ML-r²SCAN+U gives Sr23CdNi24O72 [Cm, No. 8] a mean electron mass of 10.1 m_e.
ML-r²SCAN predicts that Mg2ZrCrPoIrS8 [Imma, No. 74] has a mean electron mass of 0.80 m_e.
ML-r²SCAN predicts that PbSeO3 [P21/m] has a mean electron mass of 0.72 m_e.
ML-r²SCAN+rVV10 predicts that C15H11IO4 [P-1, No. 2] has a mean electron mass of 7.8 m_e.
ML-r²SCAN+rVV10 predicts that C10H12VF2O6 [C2/c] has a mean electron mass of 17.8 m_e.
ML-r²SCAN gives RbK2SmNb2O8 [P-3m1, No. 164] a mean electron mass of 0.86 m_e.
ML-r²SCAN+U gives CuCd2VF8 [P2/m, No. 10] a mean electron mass of 8.6 m_e.
ML-r²SCAN predicts that Ba2GaO3 [P1, No. 1] has a mean electron mass of 1.28 m_e.
ML-r²SCAN gives Ba2Be2ZrO6 [P1] a mean electron mass of 1.38 m_e.
ML-r²SCAN predicts that CsV3O8 [P21/m] has a mean electron mass of 3.1 m_e.
ML-r²SCAN+U predicts that Nd2TiO5 [P21/c, No. 14] has a mean electron mass of 4.0 m_e.
ML-r²SCAN+rVV10 predicts that C7H6N2S2 [P21/c] has a mean electron mass of 4.5 m_e.
ML-r²SCAN+rVV10 predicts that Cs2YSbTe4 [P2/m, No. 10] has a mean electron mass of 0.30 m_e.
ML-r²SCAN+rVV10 gives Co2Sb3As3 [R-3] a mean electron mass of 0.88 m_e.
ML-r²SCAN gives LaCuMgSe3 [P21/m, No. 11] a mean electron mass of 0.54 m_e.
ML-r²SCAN gives LiYSe2 [R-3m, No. 166] a mean electron mass of 0.47 m_e.